Surrogate-model predictions

h-boron nitride, fluorine at the nitrogen position neighboring an interstitial copper atom (F_N–Cuᵢ) by ML-estimated HSE06 => binding energy of the complex for F_N⁺² + Cuᵢ⁺¹ ⇌ (F_N-Cuᵢ)⁺³ (isolated defects minus complex) -2.06 eV